Machine-learning estimates, not calculations

Formula & Space group & System & Theory & Result \\
\hline
diamond cubic Si & Fd-3m & nearest-neighbour pair of an extra C atom between lattice sites and the P_Si substitutional defect & estimated HSE06 & defect-pair binding energy for P_Si(+1) + C_i(-1) → P_Si–C_i(0) 0.86 eV \\
ceria (CeO2) & Fm-3m & P_O substitution paired with Sc replacing a Ce atom & ML-predicted HSE06 & defect-pair binding energy for P_O(-1) + Sc_Ce(-1) → P_O–Sc_Ce(-2) 0.6 eV \\
crystalline InGaZnO4, with Ga and Zn ordered in rows & - & Sn_Ga-Y_Zn pair & surrogate HSE06 & neutral-state association energy -0.29 eV \\
wurtzite GaN & - & tin replacing a gallium atom beside sodium at a gallium site & estimated HSE06 & energy lowering upon pairing, Na_Ga(-1) + Sn_Ga(+1) → Na_Ga–Sn_Ga(0) 0.6 eV \\
α-quartz SiO2 & - & substitutional Zn on the Si site directly beside interstitial Li & ML-HSE06 & reaction energy gain for Zn_Si(-1) + Li_i(+1) → Zn_Si–Li_i(0) 1.72 eV \\
ZrSiO4 & I41/amd & Mo_Si substitution paired with a P atom occupying a Si site & ML-HSE06 & pair binding energy at total charge -3 0.29 eV \\
HfZrO4 & Pc & single Mn atom replacing Zr immediately neighbouring one Zn atom in place of a host Hf atom, an ordered alloy & ML-predicted HSE06 & binding energy with the Fermi level at the host's own trapped hole's level 0.27 eV \\
molybdenite (MoS2) & P63/mmc & one Cu atom in an interstitial position and a single Sn atom replacing Mo on neighbouring sites & ML-predicted HSE06 & binding energy (positive if they attract) (Sn_Mo(-2) + Cu_i(+1) → Sn_Mo–Cu_i(-1)) 1.08 eV \\
polar orthorhombic HfO2 & - & V_O-Mn_i pair & ML-estimated HSE06 & binding energy (positive if they attract) (v_O(-2) + Mn_i(-3) → v_O–Mn_i(-5)) 0.71 eV \\
hexagonal La2O3 & P-3m1 & Nb_La-Si_O complex & ML-HSE06 & binding energy for Nb_La(0) + Si_O(-2) → Nb_La–Si_O(-2) 1.43 eV \\
wurtzite ZnO & - & Sn at a site normally held by Zn adjacent to P occupying one Zn site & ML-predicted HSE06 & binding energy in the neutral charge state 0.47 eV \\
monoclinic ZrO2 & - & complex of As replacing a Zr atom and Sc substituting for Zr & ML-predicted HSE06 & fixed-charge binding energy (q = -4) -0.35 eV \\
monoclinic Ga2O3 & - & Ca_Ga-Sc_Ga complex & ML-estimated HSE06 & energy released by the reaction Ca_Ga(-1) + Sc_Ga(0) → Ca_Ga–Sc_Ga(-1) 0.05 eV \\
rutile SnO2 & - & nearest-neighbour configuration of Nb occupying one Sn site and Nb substituting for Sn & ML-predicted HSE06 & stabilization energy of the pair in Nb_Sn(+1) + Nb_Sn(+1) → Nb_Sn–Nb_Sn(+2) -0.18 eV \\
4H-SiC & P63mc & Mn on C's site next to Sb on Si's site & surrogate HSE06 & binding energy (positive if they attract) (Mn_C(-1) + Sb_Si(+1) → Mn_C–Sb_Si(0)) 0.97 eV \\
wurtzite AlN & P63mc & vacant N site and Mo occupying one Al site on neighbouring sites & ML-HSE06 & binding energy for Mo_Al(+2) + v_N(+1) → Mo_Al–v_N(+3) -0.43 eV \\
cubic diamond (C) & - & As occupying one C site next to an extra Mn atom between lattice sites & estimated HSE06 & association energy for As_C(+1) + Mn_i(+1) → As_C–Mn_i(+2) -0.65 eV \\
zinc-blende AlAs & - & nearest-neighbor pair of an extra, interstitial manganese atom and carbon at an arsenic site & estimated HSE06 & neutral-state association energy 2.17 eV \\
bulk hexagonal BN & - & one Ca atom in place of a host B atom as a nearest neighbour of P occupying one B site & surrogate HSE06 & defect-pair binding energy for Ca_B(0) + P_B(+2) → Ca_B–P_B(+2) 1.13 eV \\
cubic Y2O3 & Ia-3 & 1NN complex of a single Si atom replacing Y with the Zn_Y substitutional defect & estimated HSE06 & reaction energy gain for Si_Y(+1) + Zn_Y(0) → Si_Y–Zn_Y(+1) 0.95 eV \\
zinc-blende GaAs & - & Mg_Ga-Sc_Ga complex & ML-predicted HSE06 & complex binding energy for total charge -1 0 eV \\
β-Si3N4 & - & complex of lutetium at a silicon site and a vacancy on the nitrogen site & ML-estimated HSE06 & binding energy for Lu_Si(-1) + v_N(-2) → Lu_Si–v_N(-3) 0.6 eV \\
orthorhombic Si2N2O & - & Al on Si's site next to Y on Si's site & estimated HSE06 & neutral binding energy 0.74 eV \\
diamond-cubic Ge & - & nickel interstitial beside zinc at a germanium site & estimated HSE06 & binding energy (positive if they attract) (Zn_Ge(-2) + Ni_i(0) → Zn_Ge–Ni_i(-2)) 0.18 eV \\
hafnon (HfSiO4) & - & Zr-on-Si substitution as a nearest neighbour of In on the Hf sublattice & ML-HSE06 & binding energy at E_F = mid-gap 0.14 eV \\
α-Al2O3 & - & nearest-neighbor pair of substitutional iron on the aluminum sublattice and chlorine replacing an oxygen atom & ML-estimated HSE06 & fixed-charge binding energy (q = -3) 1.24 eV \\
bixbyite In2O3 & - & Mo on In's site next to interstitial Li & estimated HSE06 & binding energy (positive if they attract) (Mo_In(+2) + Li_i(+1) → Mo_In–Li_i(+3)) -0.65 eV \\